compound; functional; remark; E [GPa]
glassy Si-Al-Zr-O (cation ratio Si:Al:Zr = 73:14:13); ML-r2SCAN+rVV10; a learned potential made the glass; 71
glassy Sn-Ge-In-O (cation ratio Sn:Ge:In = 46:37:17); ML-r2SCAN+rVV10; a learned potential made the glass; 102
amorphous P46Al32Sr19Hf3 oxide; ML-r2SCAN+rVV10; a learned potential made the glass; 62
amorphous nickel-tungsten-boron (70 at.% Ni, 24 at.% W and 6 at.% B); ML-DFT-r2SCAN; "a learned potential made the glass; the modulus is about 15% above a fully relaxed glass's"; 159
glassy Si₃₂.₅Al₄O₄₈.₂N₁₅.₂; ML-r2SCAN+rVV10; a learned potential made the glass; 111
amorphous Co63Ta37 oxide; ML-r2SCAN+rVV10; a learned potential made the glass; 96
amorphous Hf61Al33Ta6 oxide; ML-r2SCAN+rVV10; a learned potential made the glass; 151
amorphous Si64Zr25Ni11 oxide; ML-r2SCAN+rVV10; a learned potential made the glass; 73
amorphous Sb51As19Se25S5; ML-r2SCAN+rVV10; a learned potential made the glass; 27
amorphous tantalum-cobalt-magnesium (61 at.% Ta, 20 at.% Co and 19 at.% Mg); ML-DFT-r2SCAN; "a learned potential made the glass; the modulus is about 15% above a fully relaxed glass's"; 112
glassy indium-lanthanum-selenium (39 at.% In, 29 at.% La and 32 at.% Se); ML-r2SCAN+rVV10; a learned potential made the glass; 45
amorphous iron-zirconium-silicon-phosphorus (64 at.% Fe, 9 at.% Zr, 13 at.% Si and 14 at.% P); ML-DFT-r2SCAN; "a learned potential made the glass; the modulus is about 15% above a fully relaxed glass's"; 148
glassy Hf-Ta-Si-O (cation ratio Hf:Ta:Si = 51:34:15); ML-r2SCAN+rVV10; a learned potential made the glass; 110
amorphous Si36Ge23Te41; ML-r2SCAN+rVV10; a learned potential made the glass; 38
glassy Si₁₄.₃Hf₁₃.₆B₇.₉O₅₇.₁N₇.₁; ML-r2SCAN+rVV10; a learned potential made the glass; 90
glassy Ta-Nb-Al-O (cation ratio Ta:Nb:Al = 70:24:6); ML-r2SCAN+rVV10; a learned potential made the glass; 84
amorphous S39Mg34Au27 oxide; ML-r2SCAN+rVV10; a learned potential made the glass; 56
amorphous Al37Mg31Si32 oxide; ML-r2SCAN+rVV10; a learned potential made the glass; 109
amorphous Mg60Zr31W9 oxide; ML-r2SCAN+rVV10; a learned potential made the glass; 121
glassy Zn₃₁.₃Ba₂₁.₈O₃₄.₇N₁₂.₂; ML-r2SCAN+rVV10; a learned potential made the glass; 53
glassy Nb-Mg-O (cation ratio Nb:Mg = 70:30); ML-r2SCAN+rVV10; a learned potential made the glass; 83
glassy (Al₀.₉₄La₀.₀₆)₂O₃; ML-r2SCAN+rVV10; a learned potential made the glass; 148
amorphous B62La31Al7 oxide; ML-r2SCAN+rVV10; a learned potential made the glass; 67
amorphous Si60Mg15Cr15Co10 oxynitride with 61% N; ML-r2SCAN+rVV10; a learned potential made the glass; 163
amorphous W56Si30Zr7Y7 oxide; ML-r2SCAN+rVV10; a learned potential made the glass; 43
amorphous Ti40Hf26W20In14 oxide; ML-r2SCAN+rVV10; a learned potential made the glass; 97
glassy niobium-boron-nitrogen (36 at.% Nb, 22 at.% B and 42 at.% N); ML-DFT-r2SCAN; "a learned potential made the glass; the modulus is about 15% above a fully relaxed glass's"; 199
glassy tungsten-silicon-boron-nitrogen (42 at.% W, 4 at.% Si, 45 at.% B and 9 at.% N, mass density 2.797 g cm⁻³); ML-r2SCAN+rVV10; a learned potential made the glass; 395
glassy germanium-arsenic-tellurium-selenium (66 at.% Ge, 14 at.% As, 11 at.% Te and 9 at.% Se); ML-r2SCAN+rVV10; a learned potential made the glass; 51
glassy Si₃₇.₈Al₂.₄O₂₀.₉N₃₈.₉; ML-r2SCAN+rVV10; a learned potential made the glass; 199
amorphous B53Si22P13Li12 oxide; ML-r2SCAN+rVV10; a learned potential made the glass; 43
amorphous Hf12In24Te64; ML-r2SCAN+rVV10; a learned potential made the glass; 27